Estimates for ideal, clean interfaces

Formula  Theory  Remark  Work of separation W_sep [J/m²]
B2 VTc(111) grown on cubic PbSe(111)  ML-estimated r2SCAN+rVV10  this method failed a lab check: work of separation  2.7
monoclinic Pd7Se2(10-1) grown on cubic CaO(100)  ML-estimated r2SCAN+rVV10  this method failed a lab check: work of separation  1
Sr(001)/olivine-structured BeAl2O4(100) stack  ML-estimated r2SCAN+rVV10  this method failed a lab check: a work of adhesion's change between two substrates  2.1
tetragonal V8N(110) grown on cubic LaNi2(110)  ML-estimated r2SCAN+rVV10  -  3.7
orthorhombic Nb3B4(001) grown on A15 Nb3Au(100)  ML-estimated r2SCAN+rVV10  -  4.5
Au(001)/molybdenum disilicide-structured WSi2(001) stack  ML-estimated r2SCAN+rVV10  this method has passed no lab check, and failed one on pairs that react  2.9
cubic CoSi(100) grown on cuprite Cu2O(110)  ML-estimated r2SCAN+rVV10  this method failed a lab check: work of separation  2.1
orthorhombic Hf3AlN(010) grown on double perovskite Ca3WO6(010)  ML-estimated r2SCAN+rVV10  this method failed a lab check: work of separation  2.7